These notes report only estimates from a machine-learned model of what the named methods would give, not calculations or measurements. Some random noise has been added.

Within the estimated HSE06 approximation, the defect binding energy (pair and separate parts all uncharged, positive means bound) for the H_Ge substitutional defect next to a single Li atom replacing Ge in SiGe (F-43m) takes the value 1.5 eV.
With estimated HSE06, the binding energy (neutral pair relative to its separate neutral parts, positive if bound) for a defect pair in SiGe, ordered as zinc blende (the real alloy is random) with a single Ru atom replacing Si next to the Se_Ge substitutional defect is 2.1 eV.
Modelling one Al atom in an interstitial position adjacent to the O-on-Si substitution in SiGe, ordered as zinc blende (the real alloy is random) with estimated HSE06, one finds that the binding energy (energy released when two neutral defects form a neutral pair) is 4.34 eV.
For reference, the estimated r2SCAN minimum segregation energy (interface minus semiconductor interior, at the most favourable site) for N occupying one Si site at the interface between V2Ga5 (relaxed from COD 9008112) and SiGe(001) (remark: an idealized interface) is about -1.96 eV.
Q: What is the estimated r2SCAN relaxed work of separation (impurity left on the energetically preferred surface) for the interface between Ni(001) and In2O3(110) (bixbyite structure) containing Cl at a dose of 1.4e15 cm^-2 (remark: not checked against measurements)? A: 0.1 J/m².
The energy of segregation (dopant at the optimal interface site minus dopant in the semiconductor) obtained with estimated r2SCAN for Al on the Ge sublattice at the interface of Sc on Ge(110) (remark: an idealized interface) is about -0.36 eV.
Using estimated HSE06, we find that the neutral-state binding energy for the 1NN complex of the Ni_Ga substitutional defect with the Te_As substitutional defect in InGaAs2 is 0.6 eV.
For interstitial Mo in the interfacial region of Ni3Si/SiGe(001) (remark: an idealized interface), the estimated r2SCAN energy of segregation (dopant at the optimal interface site minus dopant in the semiconductor) is -1.9 eV.
For a defect pair in bixbyite In2O3 with C substituting for In next to the Ni_i defect, we find the estimated HSE06 pair stabilization energy (energy saved by combining two neutral defects into a neutral complex) to be 1.60 eV.
